Na (110)/Al2O3 (11−20) (corundum type) interface | ML-r²SCAN+rVV10 (remark: this method failed a lab check) | work of separation: 0.78 J/m²
tetragonal FeIr3 [I4/mmm, tetragonal], migration of the Ir interstitial, path: the easiest | ML-r²SCAN on a learned potential's paths | migration barrier: 0.71 eV